Estimates, from a fitted model

For each compound: ML-estimated Debye characteristic temperature [kelvin]; ML-estimated formation enthalpy [eV/atom]; ML-estimated polycrystalline Young's modulus [GPa]; ML-estimated bulk modulus B [GPa]; ML-estimated melting point [K]
Ba₅Co₆GeP₈, 343, -0.87, 110, 79, 1527
YbGa6, 250, -0.30, 71, 64, 779
intermetallic MgTi₃, 421, 0.01, 120, 86, 1449
intermetallic LaAuCo₅, 286, -0.14, 130, 123, 1462
Ca3Ga, 253, -0.31, 34, 27.0, 1043
intermetallic Zr₀.₉Ti₀.₁, 264, -0.07, 100, 91, 1753
potassium palladium chloride (K₅PdCl₉), 187, -1.71, 18, 15.4, 643
intermetallic YbAu₂Pb, 128, -0.58, 57, 82, 1174
lutetium indium germanide (Lu₂InGe₂), 219, -0.71, 90, 79, 1464
Ba5Rh5Sn, 162, -0.39, 48, 48.8, 1107
Tl0.94Ge0.06, 83.8, 0.04, 18, 32.9, 495
Y₂SeS₂, 287, -2.38, 80, 65, 1948
Na₂Bi₂P₆Se₁₃, 162, -0.35, 27, 24.5, 774
CoAsH₂O₅, 434, -1.29, 100, 64, 884
intermetallic LaMnAg₂ [Cmcm, #63], 178, -0.16, 54, 62, 1117
Rh2SnC, 304, -0.21, 170, 174, 1528
aluminum iron fluoride (AlFe₂F₉) [P3̄m1, #164], 449, -2.97, 90, 35.8, 991
rhenium tungsten carbide (Re₀.₂₆W₀.₇₄C), 632, -0.19, 648, 415, 3104
Te13Ce, 153, -0.25, 40, 27.2, 812
intermetallic Li₂Pt₃Sn, 253, -0.64, 130, 151, 1447
TmSi₂Ru₂, 355, -0.88, 200, 157, 2232
tantalum europium selenide (Ta₂EuSe₂), 197, -1.09, 80, 61, 1974
intermetallic La₃Ga₆Pd₂₀ [Fm3̄m, #225], 260, -0.71, 130, 136, 1500
molybdenum indium sulfide (Mo₄In₂₀S), 193, -0.06, 90, 63, 890